Source of all values: a machine-learned model estimating the named method's output, not calculations or measurements. Some random noise has been added.

The value we adopt for the ML-estimated r2SCAN+rVV10 separation energy per unit area (after relaxation, impurity kept on the side that minimizes the energy) of an interface holding 3.5 atoms/nm² of Ti between Ag(111) and B-ended aluminium diboride-type TaB2(0001) (remark: this method has passed no lab check, and failed one on pairs that react) is 2.7 J/m².
Going by ML-estimated r2SCAN, the work of separation for the RuAl(110)/rhombohedral perovskite-type LaAlO3(10-14) stack with C impurities at 1.2e15 cm⁻² between the layers (remark: not checked against measurements) should be 0.66 J/m2.
As for the Pd(111)-on-spinel-type MgAl2O4(001) interface carrying S at 5.4 atoms per nm² (remark: this method failed a lab check: a work of adhesion's change between two substrates), the interfacial work of separation with ML-estimated r2SCAN+rVV10 comes out at 0.3 J/m².
For the interfacial work of separation (both surfaces relaxed, impurity retained by the one that binds it more strongly) of an overlayer of Ta(110) on Ta2O5(100) (B-type pentoxide structure) with an amount of Zr equivalent to 1.10 ML at the buried interface (remark: not checked against measurements), ML-estimated r2SCAN yields 2.52 J/m².
The short answer is that the ML-estimated r2SCAN+rVV10 relaxed interfacial work of separation for Sc(0001) on Ta-ended Ta2B(001) (CuAl2 structure) with a sheet density of 4.5e14 Cl atoms per cm² trapped beneath the film (remark: this method has passed no lab check, and failed one on pairs that react) is 1.4 J/m².
Modelling the Cu(001)/litharge-type SnO(001) boundary decorated with 7.0 atoms/nm² of S (remark: not checked against measurements) with ML-estimated r2SCAN, one finds that the film-substrate work of separation (including relaxation, with the impurity remaining on the surface where it is more stable) is 0.2 J/m2.
The work of separation after relaxation obtained with ML-estimated r2SCAN for the Ag(111)/WB(112) (α-MoB structure) boundary decorated with a sheet density of 1.0e15 Ti atoms per cm² (remark: not checked against measurements) is about 2.5 J/m².
For a film of Pd(111) on Hf-ended orthorhombic perovskite-type SrHfO3(101) with B at 9.0 atoms per nm² at the interface (remark: this method failed a lab check: a work of adhesion's change between two substrates), the impurity-modified work of separation expected from ML-estimated r2SCAN+rVV10 is 1.18 J/m2.
Modelling Au(111) on CeO2(110) (fluorite structure) with 2.4 atoms/nm² of C between them (remark: this method failed a lab check: a work of adhesion's change between two substrates) with ML-estimated r2SCAN+rVV10, one finds that the work of separation (relaxed separated slabs minus the joined interface, per unit area, with the impurity on its preferred side) is about 1.06 J/m².
In ML-estimated r2SCAN, the film-substrate work of separation (including relaxation, with the impurity remaining on the surface where it is more stable) associated with Os(0001) in contact with ZrO2-ended cubic perovskite-type BaZrO3(001) across an interface containing 0.65 ML of Cl (remark: not checked against measurements) is 0.2 J/m2.
For a system consisting of In(101)/ZrO2(001) (tetragonal zirconia structure) with O at a coverage of 1.86 ML between film and substrate (remark: not checked against measurements), the ML-estimated r2SCAN work of separation is about 0.2 J/m2.
ML-estimated r2SCAN+rVV10 | the interface between La(111) and VB(101) (CrB structure) containing S impurities at 9.9e14 cm⁻² (remark: this method has passed no lab check, and failed one on pairs that react) | relaxed adhesion energy (work per area to split the interface, minimized over which surface keeps the impurity) | 1.7 J/m²
